Machine-learning estimates, not calculations

Crystal  Functional  Remark  Work of interfacial separation [J/m²]
I4/mcm W2B(101) on I41/amd TiO2(101)  ML-r2SCAN+rVV10  this method failed a lab check: work of separation  2.3